Surrogate-model predictions

Crystal & Symmetry & System & Method & Remark & Result \\
\hline
CaF2 & Fm-3m & In on Ca's site next to interstitial N & ML-predicted HSE & shallow levels aren't counted & charge-state transition level (1+/0) referenced to the VBM 3.65 eV \\
antiferrodistortive strontium titanate & - & nearest-neighbor Zr_Sr–H_i pair & ML-HSE & shallow levels aren't counted & charge-state transition level (3+/1+) referenced to the VBM 3.22 eV \\
ordered Hf0.5Zr0.5O2 & Pc, #7 & nearest-neighbor Ca_Zr–V_O pair, chemically ordered alloy & ML-predicted HSE & shallow levels aren't counted & charge-state transition level (2−/4−) referenced to the VBM 5.39 eV \\
monoclinic hafnium oxide & P2_1/c, #14 & nearest-neighbor W_Hf–Li_i pair & ML-predicted HSE & shallow levels aren't counted & charge-state transition level (2−/3−) referenced to the VBM 5.55 eV \\
beta-gallium oxide & - & nearest-neighbor Cl_O–Mn_Ga pair & ML-predicted HSE & shallow levels aren't counted & charge-state transition level (1+/0) referenced to the VBM 2.23 eV \\
4H-silicon carbide & - & pair made of substitutional Ti on the Si site and substitutional vanadium on the Si site & ML-HSE & shallow levels aren't counted & charge-state transition level (1+/0) referenced to the VBM 1.06 eV \\
hexagonal gallium nitride & - & nearest-neighbor Cl_N–W_Ga pair & ML-estimated HSE & shallow levels aren't counted & charge-state transition level (1+/0) referenced to the VBM 2.92 eV \\
bixbyite In2O3 & Ia-3 & W on In's site next to a vacancy of O & ML-predicted HSE & shallow levels aren't counted & charge-state transition level (3+/2+) referenced to the VBM 2.29 eV \\
alpha-Al2O3 & R-3c & Ta on Al's site next to a vacancy of O & ML-HSE & shallow levels aren't counted & charge-state transition level (0/1−) referenced to the VBM 6.58 eV \\
alpha-quartz germanium dioxide & P3_121, #152 & nearest-neighbor C_O–Ta_Ge pair & ML-predicted HSE & shallow levels aren't counted & charge-state transition level (5+/4+) referenced to the VBM 0.09 eV \\
wurtzite aluminum nitride & - & nearest-neighbor P_Al–Ta_Al pair & estimated HSE & shallow levels aren't counted & charge-state transition level (0/1−) referenced to the VBM 4.61 eV \\
HfSiO4 & I41/amd & Be on Hf's site next to interstitial Cl & ML-HSE & shallow levels aren't counted & charge-state transition level (1−/2−) referenced to the VBM 4.6 eV \\